ML-DFT (r2SCAN) predicts that Ca5AgP4 [P4/mmm] has a bulk over shear modulus of 1.81.
ML-r2SCAN+rVV10 predicts that CsAuBr4 [C2/c] has a bulk over shear modulus of 2.73.
ML-DFT (r2SCAN) gives Zr9Mg23Hf2Y [P-3m1, No. 164] a bulk over shear modulus of 1.63.
ML-DFT (r2SCAN) gives NiNbGe2 [P4/nmm, No. 129] a bulk over shear modulus of 1.65.